Surrogate-model predictions

Crystal & System & Functional & Remark & Result \\
\hline
polar orthorhombic HfO2 & nearest-neighbor pair of calcium on the hafnium site and substitutional carbon on the oxygen sublattice & surrogate HSE06 & - & energy lowering upon pairing, C_O(+6) + Ca_Hf(-2) → C_O–Ca_Hf(+4) 2.99 eV \\
monoclinic ZrO2 & zinc replacing a zirconium atom next to a zirconium vacancy & surrogate HSE06 & shallow levels aren't counted & transition level above valence band (-2/-4) 2.32 eV \\
diamond & substitutional Ag on the C sublattice diffusing with a C vacancy carrying total charge 0 & estimated r2SCAN & - & diffusion barrier 8.64 eV \\
4H-SiC & 1NN complex of the Cl_Si substitutional defect with Cu at an interstitial site & surrogate HSE06 & - & binding energy (positive if they attract) (Cl_Si(-1) + Cu_i(0) → Cl_Si–Cu_i(-1)) 2.15 eV \\